Predictions of a model fitted to DFT for known or invented materials

When ZnIn2ZrN4 (No. 7) is calculated with ML-DD-r2SCANH with spin-orbit coupling, the smallest vertical gap relative to the band gap Eg, both from DD-r2SCANH is 0.014 eV.
We ran ML-r2SCAN+rVV10 on Ir(001) on WO3(010) (monoclinic tungsten trioxide structure) (remark: this method failed a lab check) and found that its metal–substrate work of adhesion Wa (not exceeding 2σ_metal) is 0.88 J/m^2.
When Sr8IrAg2 (No. 71) is calculated with ML-DFT (r2SCAN), the density of states at the Fermi energy is 0.644 per eV per atom.
We ran ML-DFT (r2SCAN) on CsH3P2O7·H2O (No. 2) and found that its predicted rate of change of the minimum vertical gap with the natural logarithm of volume is -3.63 eV.